Machine-learning estimates, not calculations

Within estimated r2SCAN+rVV10, P4/mmm TiAl(101) on Pm-3n W(100) is found to have an ideal work of separation of 4.8 J/m².